Within ML-r2SCAN, neutral V_Cl in cubic PdCs2Cl6 (Fm-3m) (Cl-rich limit) is found to have a ΔEf of 1.56 eV.
the BaF2(111)/NbSe3(001) interface was studied in ML-r2SCAN+rVV10 (remark: this method failed a lab check), where its separation work equals 0.29 J m-2.